triclinic Li6CdGe3Te2Se4Po4 in #2
functional: ML-HSE06
estimated E_gap with SO coupling: 1.22 eV